amorphous Sb19Si31Se45Te5 by an ML model of a learned potential -> density 3.91 g/cm³
amorphous Ga0.17As0.06S0.77 by an ML model of a learned potential -> density 2.59 g/cm³
amorphous Te25Se75 by an ML model of a learned potential -> density 4.63 g/cm³
amorphous Ge0.19As0.11Te0.15S0.55 by an ML model of a learned potential -> density 3.20 g/cm³
amorphous As0.06Sb0.05Se0.89 by an ML model of a learned potential -> density 4.25 g/cm³
amorphous Sb0.14Se0.86 by an ML model of a learned potential -> density 4.53 g/cm³
amorphous Sr0.36Al0.32Ge0.25Y0.07O1.445 by an ML model of a learned potential -> density 3.87 g/cm³
amorphous ScOxNy (O:N = 72:28) by an ML model of a learned potential -> density 3.90 g/cm³